Estimates, from a fitted model

Columns: ML-estimated effective electron mass [m₀]; ML-estimated thermal conductivity λ [W/(cm K)]; ML-estimated mean atomic volume [Å³]; ML-estimated enthalpy of formation [eV/atom]
Ca3GaBiO6, 0.65 0.0159 14.16 -2.57
Ag2F6FeNa, 9 0.0110 13.35 -2.09
terbium(III) selenide (Tb2Se3), 0.42 0.0136 24.7 -2.11
Ag3BiTe3, 0.30 0.00274 27.8 -0.14
CrLaN2, 0.68 0.053 13.10 -1.20
Gd(InO2)3, 0.29 0.065 13.48 -2.39
Cd0.94Hg0.06Te, 0.09 0.0221 33.3 -0.49
BrCl8Cs5Cu2, 9 0.0063 34.3 -1.73